Estimates from a network trained on simulations for known or invented materials.

- LaAlxSc1−xO3 (x = 0.5)/KTaO3 heterojunction, strained to CaZrO3 (001): an ML model of a dielectric-dependent hybrid+SOC (remark: this method failed a lab check) conduction-band offset (second layer minus the first layer) -2.63 eV
- β-(AlxGa1−x)2O3 (x = 0.375)/β-(AlxGa1−x)2O3 (x = 0.625) heterojunction, strained to β-Al0.5Ga1.5O3 (001): an ML model of a dielectric-dependent hybrid+SOC (remark: this method failed a lab check) conduction-band offset (second layer minus the first layer) 0.48 eV
- β-(AlxGa1−x)2O3 (x = 0.25)/β-(AlxGa1−x)2O3 (x = 0.625) heterojunction, strained to β-Al0.5In0.5GaO3 (001): an ML model of a dielectric-dependent hybrid+SOC (remark: this method failed a lab check) conduction-band offset (second layer minus the first layer) 0.68 eV
- β-AlGaO3/β-Ga2O3 heterojunction, strained to β-In0.25Ga1.75O3 (010): an ML model of a dielectric-dependent hybrid+SOC (remark: this method failed a lab check) conduction-band offset (second layer minus the first layer) -1.02 eV
- β-(AlxGa1−x)2O3 (x = 0.25)/β-Al1.25In0.5Ga0.25O3 heterojunction, strained to β-AlIn0.25Ga0.75O3 (010): an ML model of a dielectric-dependent hybrid+SOC (remark: this method failed a lab check) conduction-band offset (second layer minus the first layer) -0.12 eV
- NaTaO3/CaHfxTi1−xO3 (x = 0.25) heterojunction, strained to SrTiO3 (001): an ML model of a dielectric-dependent hybrid+SOC (remark: this method failed a lab check) conduction-band offset (second layer minus the first layer) -0.12 eV
- β-(BixIn1−x)2O3 (x = 0.375)/β-(AlxIn1−x)2O3 (x = 0.75) heterojunction, strained to β-Al0.25Ga1.75O3 (010): an ML model of a dielectric-dependent hybrid+SOC (remark: this method failed a lab check) conduction-band offset (second layer minus the first layer) 1.06 eV
- β-Al0.25Ga1.75O3/β-Lu2O3 on β-AlGaO3(001): an ML model of a dielectric-dependent hybrid+SOC (remark: this method failed a lab check) conduction-band offset (second layer minus the first layer) 1.54 eV
- NaTaxSb1−xO3 (x = 0.25)/Sr0.5Pb0.5Sn0.5Ti0.5O3 heterojunction, strained to BaZr0.75Hf0.25O3 (001): an ML model of a dielectric-dependent hybrid+SOC (remark: this method failed a lab check) conduction-band offset (second layer minus the first layer) 1.58 eV
- β-Al1.25In0.25Ga0.5O3/β-Al1.25In0.5Ga0.25O3 heterojunction, strained to β-Al0.25Ga1.75O3 (−201): an ML model of a dielectric-dependent hybrid+SOC (remark: this method failed a lab check) conduction-band offset (second layer minus the first layer) -0.16 eV
- Sr0.5Ca0.5Hf0.75Sn0.25O3/SrZrO3 heterojunction, strained to BaSn0.5Ti0.5O3 (001): an ML model of a dielectric-dependent hybrid+SOC (remark: this method failed a lab check) conduction-band offset (second layer minus the first layer) -0.66 eV
- BaTiO3/Ba0.5Sr0.5ZrO3 on LaInO3(001): an ML model of a dielectric-dependent hybrid+SOC (remark: this method failed a lab check) conduction-band offset (second layer minus the first layer) 1.73 eV
- SrZrO3/BaxPb1−xTiO3 (x = 0.5) heterojunction, strained to PbSn0.5Ti0.5O3 (001): an ML model of a dielectric-dependent hybrid+SOC (remark: this method failed a lab check) conduction-band offset (second layer minus the first layer) -1.98 eV
- BaZrO3/LaInO3 heterojunction, strained to PrScO3 (001): an ML model of a dielectric-dependent hybrid+SOC (remark: this method failed a lab check) conduction-band offset (second layer minus the first layer) 0.19 eV
- β-In0.25Ga1.75O3/β-Al1.25In0.5Ga0.25O3 on β-Al0.75Ga1.25O3(010): an ML model of a dielectric-dependent hybrid+SOC (remark: this method failed a lab check) conduction-band offset (second layer minus the first layer) 0.63 eV
- β-AlGaO3/β-Al0.25In0.5Ga1.25O3 on β-Al1.5Ga0.5O3(010): an ML model of a dielectric-dependent hybrid+SOC (remark: this method failed a lab check) conduction-band offset (second layer minus the first layer) -1.60 eV
- BaHfxTi1−xO3 (x = 0.25)/SrZrxHf1−xO3 (x = 0.25) heterojunction, strained to YLuO3 (001): an ML model of a dielectric-dependent hybrid+SOC (remark: this method failed a lab check) conduction-band offset (second layer minus the first layer) 2.28 eV
- BaZr0.5Sn0.5O3/SrHf0.25Sn0.75O3 on SrZr0.5Hf0.5O3(001): an ML model of a dielectric-dependent hybrid+SOC (remark: this method failed a lab check) conduction-band offset (second layer minus the first layer) -1.58 eV
- NaTa0.25Nb0.75O3/Sr0.5Pb0.5HfO3 on BaSnO3(001): an ML model of a dielectric-dependent hybrid+SOC (remark: this method failed a lab check) conduction-band offset (second layer minus the first layer) 1.83 eV
- CaxPb1−xSnO3 (x = 0.5)/BaZrO3 heterojunction, strained to LaYO3 (001): an ML model of a dielectric-dependent hybrid+SOC (remark: this method failed a lab check) conduction-band offset (second layer minus the first layer) 1.41 eV
- β-AlInxGa1−xO3 (x = 0.25)/β-AlGaO3 heterojunction, strained to β-Al1.5In0.25Ga0.25O3 (001): an ML model of a dielectric-dependent hybrid+SOC (remark: this method failed a lab check) conduction-band offset (second layer minus the first layer) 0.43 eV
- SrSnO3/LaScO3 on SrTiO3(001): an ML model of a dielectric-dependent hybrid+SOC (remark: this method failed a lab check) conduction-band offset (second layer minus the first layer) 2.37 eV
- β-Al1.25In0.5Ga0.25O3/β-Al0.25In0.25Ga1.5O3 on β-Ga2O3(010): an ML model of a dielectric-dependent hybrid+SOC (remark: this method failed a lab check) conduction-band offset (second layer minus the first layer) -0.41 eV
- CaSnO3/LaScO3 heterojunction, strained to SrZr0.5Sn0.5O3 (001): an ML model of a dielectric-dependent hybrid+SOC (remark: this method failed a lab check) conduction-band offset (second layer minus the first layer) 2.36 eV
- β-(AlxGa1−x)2O3 (x = 0.25)/β-(AlxGa1−x)2O3 (x = 0.625) heterojunction, strained to β-Ga2O3 (−201): an ML model of a dielectric-dependent hybrid+SOC (remark: this method failed a lab check) conduction-band offset (second layer minus the first layer) 0.69 eV
- β-(AlxGa1−x)2O3 (x = 0.625)/β-Al1.5In0.25Ga0.25O3 heterojunction, strained to β-Al0.5Ga1.5O3 (−201): an ML model of a dielectric-dependent hybrid+SOC (remark: this method failed a lab check) conduction-band offset (second layer minus the first layer) -0.05 eV
- SrxCa1−xZrO3 (x = 0.5)/KTaxNb1−xO3 (x = 0.25) heterojunction, strained to SrHfO3 (001): an ML model of a dielectric-dependent hybrid+SOC (remark: this method failed a lab check) conduction-band offset (second layer minus the first layer) -2.48 eV
- PbZrxHf1−xO3 (x = 0.25)/KxNa1−xTaO3 (x = 0.5) heterojunction, strained to Sr0.5Pb0.5SnO3 (001): an ML model of a dielectric-dependent hybrid+SOC (remark: this method failed a lab check) conduction-band offset (second layer minus the first layer) -0.42 eV
- β-Al1.25In0.25Ga0.5O3/β-Al1.5In0.25Ga0.25O3 on β-AlIn0.5Ga0.5O3(010): an ML model of a dielectric-dependent hybrid+SOC (remark: this method failed a lab check) conduction-band offset (second layer minus the first layer) 0.22 eV
- β-Al1.25In0.25Ga0.5O3/β-(AlxGa1−x)2O3 (x = 0.625) heterojunction, strained to β-Al0.5Ga1.5O3 (010): an ML model of a dielectric-dependent hybrid+SOC (remark: this method failed a lab check) conduction-band offset (second layer minus the first layer) 0.60 eV
- Ba0.5Sr0.5Sn0.25Ge0.75O3/KNbO3 heterojunction, strained to GdScO3 (001): an ML model of a dielectric-dependent hybrid+SOC (remark: this method failed a lab check) conduction-band offset (second layer minus the first layer) 0.69 eV
- BaxCa1−xHfO3 (x = 0.5)/CaHfxSn1−xO3 (x = 0.75) heterojunction, strained to SrHf0.5Sn0.5O3 (001): an ML model of a dielectric-dependent hybrid+SOC (remark: this method failed a lab check) conduction-band offset (second layer minus the first layer) 0.53 eV